{"compound": "Cu2NaAsS4", "space_group": "Pmn21, no. 31", "system": "at 300 K", "method": "ML-r2SCAN+rVV10", "CV per unit volume [MJ/(m³ K)]": 1.9}
{"compound": "RhSiS3", "space_group": "R-3", "system": "at 300 K", "method": "ML-r2SCAN+rVV10", "CV per unit volume [MJ/(m³ K)]": 1.8}
{"compound": "Bi2ZnS4", "space_group": "Pnnm, no. 58", "system": "at 300 K", "method": "ML-r2SCAN meta-GGA", "CV per unit volume [MJ/(m³ K)]": 1.5}
{"compound": "MgSeS2", "space_group": "P-421m", "system": "at 300 K", "method": "ML-r2SCAN+rVV10", "CV per unit volume [MJ/(m³ K)]": 1.8}
{"compound": "TmLa3S6", "space_group": "R-3, no. 148", "system": "at 300 K", "method": "ML-r2SCAN+rVV10", "CV per unit volume [MJ/(m³ K)]": 1.3}
{"compound": "MoNb2La3O9", "space_group": "P-3m1, no. 164", "system": "at 300 K", "method": "ML-r2SCAN+U", "CV per unit volume [MJ/(m³ K)]": 2.5}
{"compound": "Sr2SiGeAs3P", "space_group": "C2/c", "system": "at 300 K", "method": "ML-r2SCAN meta-GGA", "CV per unit volume [MJ/(m³ K)]": 1.5}
{"compound": "TlBiTe2 (thallium bismuth telluride)", "space_group": "R-3m, no. 166", "system": "at 300 K", "method": "ML-r2SCAN+rVV10", "CV per unit volume [MJ/(m³ K)]": 1.2}